ML-r2SCAN gives V_Al[0] in Ta4Al2C3 (P-3m1) (Al-rich regime) an energy of formation of 1.40 eV.